Estimated by a model fitted to DFT

estimated r²SCAN+rVV10 predicts that Pt(111) (Fm-3m) on LaCd(111) (Pm-3m) has a separation work of 3.9 J/m2.

estimated r²SCAN+rVV10 gives TaAs(103) (I41md) on WN(10-10) (P-6m2) a separation work of 1 J/m2.

estimated r²SCAN+rVV10 gives R32 Ni3S2(10-11) on P42/mnm V8N(100) a separation work of 4.1 J/m2.

estimated r²SCAN+rVV10 gives Pm-3m SmRh(111) on P63mc ZnS(0001)A [4H polytype] (remark: this method failed a lab check: work of separation) a separation work of 2.2 J/m2.

estimated r²SCAN+rVV10 gives In(110) (I4/mmm) on Cu2HgSiSe4(010) (Pmn21) (remark: this method failed a lab check: work of separation) a separation work of 0.4 J/m2.

estimated r²SCAN+rVV10 predicts that CuPd(110) on NaTaO3(120) (orthorhombic perovskite structure) (remark: this method failed a lab check: a work of adhesion's change between two substrates) has an ideal work of separation (W_sep) of 0.8 J/m2.

estimated r²SCAN+rVV10 gives I4/mcm Ta2Si(211) on Fm-3m RbCl(110) (remark: this method failed a lab check: work of separation) a separation work of 0.6 J/m2.

estimated r²SCAN+rVV10 gives TiAlN2(110) (P4/mmm) [rock salt (100)] on Cu3Al(021) (Pmmn) a separation work of 1.6 J/m2.

estimated r²SCAN+rVV10 predicts that P4/mmm FePt(101) on Pnma ScAlO3(100) (remark: this method failed a lab check: work of separation) has a separation work of 1.4 J/m2.

estimated r²SCAN+rVV10 predicts that AuSn4(110) (Ccce) on ZrC(100) (Fm-3m) has a separation work of 1.7 J/m2.

estimated r²SCAN+rVV10 gives Ru2Si(010) (Pnma) on Na(110) (Im-3m) a separation work of 1.5 J/m2.

estimated r²SCAN+rVV10 gives Al(100) (Fm-3m) on Be(0001) (P63/mmc) a separation work of 2.2 J/m2.